Machine-learning estimates, not calculations

formula  symmetry  case  theory  result
Ge  Fd-3m  vacancy-mediated Mn diffusion, diamond-cubic, on Ge's site, paired with a vacancy of Ge, charge 0  ML-predicted r2SCAN  kinetic barrier to long-range diffusion 0.94 eV
AlN  P63mc  mobile interstitial Mo, q = +1, wurtzite  ML-predicted r2SCAN  long-range migration barrier 1.96 eV
LiTaO3  -  diffusing Fe interstitials in charge state +2, rhombohedral  surrogate r2SCAN  migration enthalpy 1.79 eV
BN  F-43m  Co migration by the interstitial mechanism, zinc-blende, charge 0  ML-estimated r2SCAN  kinetic barrier to long-range diffusion 0.81 eV
θ-Al2O3  -  Mg_int in charge state 0  ML-predicted r2SCAN  diffusion barrier 0.59 eV
Y3Al5O12  -  interstitially diffusing C in charge state -2, garnet  estimated r2SCAN  migration energy 1.32 eV
anatase TiO2  -  Mo_Ti-V_Ti pair, q = -2  ML-r2SCAN  energy barrier for diffusion (excluding formation) 2.9 eV
4H-SiC  -  S on the Si site paired with a Si vacancy, q = 0  ML-predicted r2SCAN  kinetic barrier to long-range diffusion 5.13 eV
orthorhombic YF3  -  +2 state of Sn on interstitial sites  estimated r2SCAN  migration energy 1.39 eV
Co  P63/mmc  Y migration by the vacancy mechanism, hcp, on Co's site, paired with a vacancy of Co  surrogate r2SCAN  migration barrier 1.3 eV
GaSb  F-43m  migration of interstitial phosphorus, zinc-blende, charge 0  surrogate r2SCAN  activation energy for migration 0.62 eV
BAs  -  interstitially diffusing Si in the +2 charge state, zinc-blende  ML-predicted HSE06  migration barrier 1.7 eV
Si  -  Hf on the Si site paired with a Si vacancy [-1], diamond-cubic  ML-predicted r2SCAN  kinetic barrier to long-range diffusion 2.28 eV
rutile GeO2  -  Mn atom at an interstitial site with charge +2  surrogate HSE06  long-range migration barrier 0.6 eV
AlAs  F-43m  interstitial Sb atom in the -1 charge state, zinc-blende  ML-estimated r2SCAN  migration energy 1.06 eV
GaP  F-43m  C interstitial carrying total charge -2, zinc-blende  ML-estimated r2SCAN  migration barrier 1.11 eV
SnO2  P42/mnm  interstitially diffusing S carrying total charge +4, rutile  estimated r2SCAN  activation energy for migration 1.56 eV
Ga2O3  C2/m  interstitially diffusing Cr, q = +2, β-phase  estimated HSE06  activation energy for migration 0.87 eV
HfO2  -  mobile interstitial Pd [+1], monoclinic  surrogate r2SCAN  activation energy for migration 2.87 eV
ZnSe  F-43m  vacancy-mediated rhenium diffusion, zinc-blende, on Zn's site, paired with a vacancy of Zn, charge +3  ML-predicted HSE06  migration barrier 2.17 eV
bulk 2H-MoS2  -  +1 state of H_int  ML-r2SCAN  energy barrier for diffusion (excluding formation) 0.57 eV
GaAs  -  Co atom at an interstitial site in charge state +2, zinc-blende  surrogate r2SCAN  migration enthalpy 0.51 eV
ZnO  P63mc  B(i) in charge state -1, wurtzite  surrogate r2SCAN  migration barrier 1.33 eV
ZnTe  F-43m  Ge migration by the vacancy mechanism, zinc-blende, on Zn's site, paired with a vacancy of Zn, charge 0  ML-estimated r2SCAN  rate-limiting migration barrier 1.68 eV
ZrO2  P21/c  migration of interstitial gold, monoclinic, charge +2  estimated r2SCAN  diffusion barrier 3.13 eV
CdTe  F-43m  migration of interstitial W, zinc-blende, charge +2  ML-predicted r2SCAN  activation energy for migration 0.96 eV
WS2  P63/mmc  +3 state of interstitial In atoms, bulk 2H  surrogate r2SCAN  rate-limiting migration barrier 1.42 eV
SiO2  -  Fe_i [+3], α-quartz  ML-estimated r2SCAN  migration energy 0.24 eV
ZrSiO4  -  N on interstitial sites with charge +1, zircon-type  ML-HSE06  hopping barrier for long-range diffusion 2 eV
zinc-blende ZnS  -  diffusing Cu interstitials [+2]  estimated HSE06  migration energy 0.58 eV
MgO  -  vacancy-assisted Se on O sites (with V_O) in charge state +2, rock-salt  estimated r2SCAN  rate-limiting migration barrier 2.75 eV
HfSiO4  I41/amd  Co(i)(+3), zircon-type  ML-predicted r2SCAN  migration barrier 1.01 eV